Estimates for ideal, clean interfaces

I4/mcm Zr2Ni(110) on Pnma ThSe2(100) by ML-r2SCAN+rVV10 (remark: this method failed a lab check: work of separation) => work of separation 2.14 J/m²
Ce(111) on polar orthorhombic hafnia-structured ZrO₂(100) by ML-r2SCAN+rVV10 (remark: this method failed a lab check: a work of adhesion's change between two substrates) => work of separation 2.06 J/m²
V₃Sn(100)/SrGeO₃(101̄) by ML-r2SCAN+rVV10 (remark: this method failed a lab check: work of separation) => work of separation 1.49 J/m²
LaRh(001)/Ag₃Sn(100) by ML-r2SCAN+rVV10 => work of separation 1.94 J/m²
Tl(0001) on ZnAl₂O₄(001) by ML-r2SCAN+rVV10 (remark: this method failed a lab check: a work of adhesion's change between two substrates) => work of separation 0.47 J/m²
P42/mnm Ti2N(110) on Fm-3m Ca(111) by ML-r2SCAN+rVV10 => work of separation 1.83 J/m²
Fd-3m ZrMo2(111) on Fd-3m Si(110) by ML-r2SCAN+rVV10 (remark: this method failed a lab check: work of separation) => work of separation 4.28 J/m²
Cu(100)/Fe₃Al(100) by ML-r2SCAN+rVV10 => work of separation 3.13 J/m²